| Compound | Space group | Theory | Electrical resistivity at 300 K [micro-ohm cm] |
|---|---|---|---|
| ScHfN2 | P4/mmm, #123 | ML-PBEsol with spin–orbit coupling | 9.0 |
| Co3TaC4 | Pm-3m, #221 | ML-r²SCAN | 27.7 |
| CsC8Bi3 | P2_1/m, #11 | ML-r²SCAN | 16.3 |
| Co2Ti7O6 | C2/m, #12 | ML-r²SCAN | 122 |
| GaHfN | I4/mmm, #139 | ML-PBEsol | 23.1 |
| Mg8Cu7H4Pd | C2/m, #12 | ML-r²SCAN | 8.1 |
| OsB | Pnma, #62 | ML-PBEsol | 22.1 |
| DyGaGe | P-3m1, #164 | ML-r²SCAN | 33.7 |
| MgSc8Zn2Ag4Pd | P4mm, #99 | ML-r²SCAN | 33.4 |
| Li3Mg3Si3Os5PtRh3 | P-42m | ML-PBEsol | 11.0 |
| Rb3Co2Hg3Pd6Rh4 | P6/mmm, #191 | ML-PBEsol | 35.6 |
| GaCu5Ru6 | P-3m1, #164 | ML-r²SCAN | 23.4 |